Every entry in this file is a machine-learned estimate of what the listed functional would return, not a calculated or measured result. Some random noise has been added.

For a system consisting of the Ag(001)/IrO2(101) (rutile structure) junction incorporating S at 6.1 atoms per nm² (remark: not checked against measurements), the estimated r2SCAN relaxed work of separation is 0.9 J/m².
Applied to an interstitial Au atom immediately neighbouring Ag substituting for Ti in anatase TiO2 (remark: all defects neutral), estimated HSE06 gives the defect-pair binding energy as 1.6 eV.
What does estimated HSE06 give for the neutral complex binding energy of one N atom in place of a host O atom directly beside P substituting for Sr in tetragonal SrTiO3? 2.8 eV.
Estimated r2SCAN+rVV10 puts the relaxed separation energy per unit area for the Na(110)/Si-ended CoSi(111) (FeSi structure) stack with a sheet density of 1.3e15 Mg atoms per cm² between the layers (remark: this method has passed no lab check, and failed one on pairs that react) at 1.2 J/m².
Property: relaxed separation work (lower of the values for leaving the impurity on the film or on the substrate); system: CuAu(101) on cuprite-type Cu2O(111) with 1/2 ML of Cl trapped beneath the film (remark: not checked against measurements); estimated r2SCAN value: about 0.44 J/m².
For one Pt atom in place of a host Ge atom in the first coordination shell of the B-on-Ge substitution in SiGe, ordered as zinc blende (the real alloy is random) (remark: all defects neutral), the defect-pair binding energy at the estimated HSE06 level of theory is 0.3 eV.
The table lists the estimated HSE06 pair binding energy (energy of the isolated neutral defects minus that of the neutral pair) for Co at a site normally held by Ga immediately neighbouring the O monovacancy in crystalline InGaZnO4, with Ga and Zn ordered in rows as about 1.0 eV.
Method: estimated r2SCAN; property: segregation energy (energy change on moving the dopant from inside the semiconductor to its most stable interface site); structure: a single Be atom replacing Si at the buried interface of ZrIr2-covered Si(001) (remark: an idealized interface); value: -1.82 eV.
Result for the interface between Pb(111) and scheelite-type HfGeO4(112) containing N at 4.7 atoms per nm² (remark: this method failed a lab check: a work of adhesion's change between two substrates), estimated r2SCAN+rVV10 level, relaxed work of separation (cost per unit area of detaching the film, with the impurity on the more favourable face): 0.55 J/m².
System: Cu(111) on TiSi-ended Mn5Si3-type Ti5Si3(0001) with F at a dose of 1.0e15 cm^-2 trapped beneath the film (remark: this method has passed no lab check, and failed one on pairs that react); functional: estimated r2SCAN+rVV10; relaxed work of separation (impurity left on the energetically preferred surface): about 0.5 J/m².
We report the estimated r2SCAN separation energy per unit area (after relaxation, impurity kept on the side that minimizes the energy) for the Ba(110)/B-ended aluminium diboride-type VB2(0001) stack with S at 4.0 atoms per nm² between the layers (remark: not checked against measurements) as 2.46 J/m2.
Going by estimated r2SCAN+rVV10, the film-substrate work of separation (including relaxation, with the impurity remaining on the surface where it is more stable) for the interface between Pt(111) and B-ended ReB2(0001) (rhenium diboride structure) containing F at 0.57 monolayer coverage (remark: this method has passed no lab check, and failed one on pairs that react) should be 1.01 J/m2.
The predicted segregation energy (dopant energy at the best interface site minus that inside the semiconductor) for the Ta interstitial in the interfacial region of TaSi2 (CrSi2 type)/Ge(110) (remark: an idealized interface), using estimated r2SCAN, is -4.0 eV.
If estimated HSE06 is used for a vacant site bordered by one Mg and three Sn in substitutional positions in Ge (Fd-3m), the resulting total association energy (energy released when the vacancy and all dopants come together, all species neutral) is 3.2 eV.
Question: For the Na_i defect and substitutional Bi on the S site side by side in zinc-blende ZnS, what is the binding energy (cost of moving the two defects far apart, all species neutral) in estimated HSE06? Answer: 2.4 eV.
